ML estimates for real and hypothetical materials (not simulated directly):

## Y2Te3 (Fddd, no. 70), (1 0 0) surface
ML-r²SCAN+rVV10 results
ionization potential: 5.18 eV

## ZrInAgS4 (P4_122, no. 91), (2 1 0) surface
ML-r²SCAN+rVV10 results
ionization potential: 5.84 eV

## BeMo2O4 (Ima2), (100) surface
ML-r²SCAN+U results
ionization potential: 4.52 eV

## Nb2CoO6 (P4_2/mnm, no. 136), (1 1 0) surface
ML-DFT (r2SCAN) results
ionization potential: 6.17 eV

## Ag2MgGeTe4 (I-42m), (001) surface
ML-r²SCAN+rVV10 results
ionization potential: 5.11 eV

## GaSiAs (Cmc2_1, no. 36), (1 0 0) surface
ML-r²SCAN+rVV10 results
ionization potential: 5.13 eV

## GaSi2C2N (Cmc21), (310) surface
ML-DFT (r2SCAN) results
ionization potential: 5.52 eV

## NbMgSmFeO6 (Pc, no. 7), (0 1 0) surface
ML-DFT (r2SCAN) results
remark: 4f levels left out
ionization potential: 3.93 eV

## AgLuTe2 (P-3m1, no. 164), (10-11) surface
ML-r²SCAN+rVV10 results
ionization potential: 5.15 eV

## InAlSb2 (I-42d), (100) surface
ML-DFT (r2SCAN) results
ionization potential: 4.93 eV

## PtS2 (Fd-3m, no. 227), (2 1 0) surface
ML-DFT (r2SCAN) results
ionization potential: 5.59 eV

## DyY3S6 (Pnnm, no. 58), (0 1 0) surface
ML-DFT (r2SCAN) results
remark: 4f levels left out
ionization potential: 5.86 eV

## ThSiC2 (Pbca, no. 61), (0 1 0) surface
ML-DFT (r2SCAN) results
ionization potential: 3.70 eV

## ordered Tm2Se1.5S1.5 (I2_13, no. 199), (2 1 1) surface
ML-DFT (r2SCAN) results
remark: 4f levels left out
ionization potential: 5.77 eV

## ordered Cd0.5Hg0.5Te (Pmc2_1, no. 26), (1 1 0) surface
ML-DFT (r2SCAN) results
ionization potential: 5.38 eV

## Bi3Y7O10Cl10 (Pm, no. 6), (1 1 5) surface
ML-DFT (r2SCAN) results
ionization potential: 6.70 eV

## SrThN2 (P63/mmc), (10-10) surface
ML-DFT (r2SCAN) results
ionization potential: 2.48 eV

## Au3Fr3As2 (R-3m, no. 166), (0001) surface
ML-DFT (r2SCAN) results
ionization potential: 2.50 eV

## RhKF6 (R-3, no. 148), (22-43) surface
ML-DFT (r2SCAN) results
ionization potential: 7.95 eV

## NbIBr2Y (Immm), (011) surface
ML-r²SCAN+rVV10 results
ionization potential: 4.33 eV

## TiCuGdLaO6 (P2_1/m, no. 11), (1 0 0) surface
ML-r²SCAN+U results
ionization potential: 6.02 eV

## TiCaO3 (P-1, no. 2), (0 1 1) surface
ML-DFT (r2SCAN) results
ionization potential: 6.40 eV

## Sr2OIBr (C2/m, no. 12), (1 0 0) surface
ML-r²SCAN+rVV10 results
ionization potential: 6.07 eV

## Tb2SiS5 (P21/c), (100) surface
ML-DFT (r2SCAN) results
remark: 4f levels left out
ionization potential: 6.04 eV

## NaNbF6 (Fm-3m), (111) surface
ML-DFT (r2SCAN) results
ionization potential: 10.17 eV

## Cu10Hg3Be2Ge5S20 (C2), (001) surface
ML-DFT (r2SCAN) results
ionization potential: 5.08 eV

## RuAs2O7 (P21/c), (12-1) surface
ML-DFT (r2SCAN) results
ionization potential: 7.15 eV

## Tl2SiO3 (P6_3/mmc, no. 194), (0001) surface
ML-DFT (r2SCAN) results
ionization potential: 5.04 eV

## Sb2Te2S (C2/m), (201) surface
ML-r²SCAN+rVV10 results
ionization potential: 5.08 eV

## LiH2C5O4 (P-1, no. 2), (0 0 1) surface
ML-DFT (r2SCAN) results
ionization potential: 6.32 eV

## BeCd2Se3 (Cmc2_1, no. 36), (1 1 0) surface
ML-DFT (r2SCAN) results
ionization potential: 6.14 eV

## CH4LiN3 (C2/c, no. 15), (1 0 0) surface
ML-r²SCAN+rVV10 results
ionization potential: 4.73 eV